Surrogate-model predictions

formula  functional  work of separation [J/m²]
R-3m Cs2O(0001) on a R-3 MgPSe3(0001) substrate  ML-predicted r²SCAN+rVV10  0.34
Fdd2 Y3Ge5(001) on a P63/mmc CrSb(10-10) substrate  ML-predicted r²SCAN+rVV10  1.46